Ag2BeSnSe4 in I-4, F on Se's site by ML-r2SCAN+rVV10 with HSE06 band edges (remark: further charges may be stable) -> transition level above valence band (+1/0) 0.54 eV
tetragonal Sn2NbTa2 in P4/mbm, (111) facet by ML-r2SCAN -> surface energy 1.31 J/m²
Ba2Lu2Se5 in Pbca, (100) surface by ML-r2SCAN+rVV10 -> surface energy 0.68 J/m²
Pm-3m NbRh3(100) deposited on P4/nmm lanthanum oxybromide (001) by ML-r2SCAN+rVV10 with HSE06 band edges (remark: this method failed a lab check) -> electron barrier 1.37 eV
trigonal MoMgYbSClO8 in P-3m1 by ML-HSEsol -> predicted band gap 3.40 eV
rhombohedral MnHf15C16 in R-3m by ML-r2SCAN -> predicted band gap 0.00 eV
orthorhombic AlBeBO4 in Pnma, (001) facet, from the bulk band edges by ML-HSE06 -> ionization potential 8.94 eV
sodium tantalate–KxNa1−xTaO3 (x = 0.5) heterointerface (substrate: Sr0.5Ca0.5HfO3(001)) by an ML model of a dielectric-dependent hybrid+SOC (remark: this method failed a lab check) -> hole barrier from the first layer into the second -0.01 eV